{"formula": "MgCu17In", "sg": "I-4m2", "xc": "ML-r²SCAN", "reflectance (450 nm) [%]": 57.9}
{"formula": "Mn3TiSb4", "sg": "R3", "xc": "ML-r²SCAN", "reflectance (450 nm) [%]": 49.1}
{"formula": "Ba2CaGa3Sn4", "sg": "P-4m2", "xc": "ML-r²SCAN", "reflectance (450 nm) [%]": 56.3}
{"formula": "Hf6AlGa", "sg": "P4/mmm", "xc": "ML-r²SCAN", "reflectance (450 nm) [%]": 57.4}
{"formula": "ScMgPd17", "sg": "R3m", "xc": "ML-r²SCAN", "reflectance (450 nm) [%]": 59.1}
{"formula": "Mg2Cu9Ir", "sg": "P4/mmm", "xc": "ML-r²SCAN", "reflectance (450 nm) [%]": 59.4}
{"formula": "Y3ZnSiAu3", "sg": "R-3m", "xc": "ML-r²SCAN", "reflectance (450 nm) [%]": 47.2}
{"formula": "BaIrSe3", "sg": "P21/m", "xc": "ML-r²SCAN+rVV10", "reflectance (450 nm) [%]": 33.2}
{"formula": "Ba2LiGe9", "sg": "R-3m", "xc": "ML-r²SCAN", "reflectance (450 nm) [%]": 52.9}
{"formula": "ScTiPt2", "sg": "I4/mmm", "xc": "ML-r²SCAN", "reflectance (450 nm) [%]": 35.9}
{"formula": "Er3Ir4Ge4", "sg": "Immm", "xc": "ML-r²SCAN", "reflectance (450 nm) [%]": 43.7}
{"formula": "Sr6Zr3Ti2Fe10Au18", "sg": "P-3m1", "xc": "ML-r²SCAN", "reflectance (450 nm) [%]": 49.3}
{"formula": "Ba2PdCo2", "sg": "C2/m", "xc": "ML-r²SCAN", "reflectance (450 nm) [%]": 47.3}
{"formula": "Hf2Ni3Al", "sg": "P63/mmc", "xc": "ML-r²SCAN", "reflectance (450 nm) [%]": 57.5}
{"formula": "ZrCoSe", "sg": "Pnma", "xc": "ML-r²SCAN", "reflectance (450 nm) [%]": 48.7}
{"formula": "La2AlB6", "sg": "P6/mmm", "xc": "ML-r²SCAN", "reflectance (450 nm) [%]": 42.7}
{"formula": "AlGaMg4", "sg": "F-43m", "xc": "ML-r²SCAN", "reflectance (450 nm) [%]": 84.3}
{"formula": "Sr2Pd3In4Sn", "sg": "P-4m2", "xc": "ML-r²SCAN", "reflectance (450 nm) [%]": 52.0}
{"formula": "MgV8Cu2Ni6Pt3", "sg": "F-43m", "xc": "ML-r²SCAN", "reflectance (450 nm) [%]": 60.3}
{"formula": "BaRh2AlGe", "sg": "P4/nmm", "xc": "ML-r²SCAN", "reflectance (450 nm) [%]": 50.1}
{"formula": "Pd4Al3In", "sg": "P4/mmm", "xc": "ML-r²SCAN", "reflectance (450 nm) [%]": 33.4}
{"formula": "HfGaAu", "sg": "I4mm", "xc": "ML-r²SCAN", "reflectance (450 nm) [%]": 52.6}
{"formula": "Pd7Ni4Zn", "sg": "P-3m1", "xc": "ML-r²SCAN", "reflectance (450 nm) [%]": 61.2}
{"formula": "Y2Hf5Ta3S5", "sg": "Pmm2", "xc": "ML-r²SCAN", "reflectance (450 nm) [%]": 44.5}